Properties predicted by machine learning for possibly hypothetical materials (not first-principles results).

triclinic CH5N5O6PbS (P-1) by ML-r²SCAN+rVV10 → elastic stiffness constant C44 12 GPa
orthorhombic Mn5CrAg7Sb8Pt35 (Cmm2) by ML-r2SCAN → elastic stiffness constant C44 55 GPa
tetragonal Ca5Rh3 (P4/mmm) by ML-r2SCAN → elastic stiffness constant C44 21 GPa
CuPtAsO6 (Fmmm) by ML-r2SCAN → elastic stiffness constant C44 56 GPa
rhombohedral LaMgAs2Pd3Rh7 (R-3m) by ML-r2SCAN → elastic stiffness constant C44 48 GPa
hexagonal BaBeGe (P-62m) by ML-r2SCAN → elastic stiffness constant C44 29 GPa
tetragonal Ca2V5Cr2P3O25 (I-4) by ML-r²SCAN+U → elastic stiffness constant C44 45 GPa
Y5RhTe4 (I4/m) by ML-r²SCAN+rVV10 → elastic stiffness constant C44 24 GPa